Calculated results with some random noise added

Q: What does approximate r²SCAN give for Zr migration by the vacancy mechanism in InP in F-43m (zinc-blende, on In's site, paired with a vacancy of In, charge -2)?
A: The Em (3D) is 1.77 eV.

Q: What does approximate r²SCAN give for interstitial P diffusion in AlAs (aluminium arsenide) (charge state +1)?
A: The Em (3D) is 0.4 eV.